Machine-learning estimates, not calculations

ML-predicted HSE06 run on 4H-SiC, substitutional B on the Si site in the first coordination shell of Mn at an interstitial site (remark: shallow levels aren't counted) finished: +2/+1 thermodynamic level (from VBM) = 0.57 eV